According to ML-HSE06, Co6GeO8 (F-43m) has a V/N of 11.1 Å³/atom.